Surrogate-model predictions

Task: estimate the estimated r2SCAN+rVV10 result for Be(0001) on Si-ended W5Si3(110) (W5Si3 structure) (remark: this method has passed no lab check, and failed one on pairs that react).
Answer: work of separation 2.23 J/m²

Q: What does estimated r2SCAN+rVV10 give for Fm-3m ScS(100) on I41/a CaZnF4(001) (remark: this method failed a lab check: work of separation)?
A: The work of separation is 1.24 J/m².

Q: What does estimated r2SCAN+rVV10 give for the Ta<sub>3</sub>B<sub>2</sub>(111)/Os(10-10) interface?
A: The work of separation is 6.6 J/m².

Task: estimate the estimated r2SCAN+rVV10 result for the AuSn(10-11)/InSb(100) interface (remark: this method failed a lab check: work of separation).
Answer: work of separation 1.17 J/m²

Q: What does estimated r2SCAN+rVV10 give for the ZrN(100)/Ca(100) interface?
A: The work of separation is 0.88 J/m².

Q: What does estimated r2SCAN+rVV10 give for the Ni<sub>3</sub>Se<sub>2</sub>(10-11)/LiF(100) interface (remark: this method failed a lab check: work of separation)?
A: The work of separation is 0.29 J/m².

Q: What does estimated r2SCAN+rVV10 give for the FeSi(110)/PbS(100) interface?
A: The work of separation is 1.16 J/m².

Q: What does estimated r2SCAN+rVV10 give for the LiB<sub>3</sub>O<sub>5</sub>(100)/GdAlO<sub>3</sub>(001) interface?
A: The work of separation is 2.11 J/m².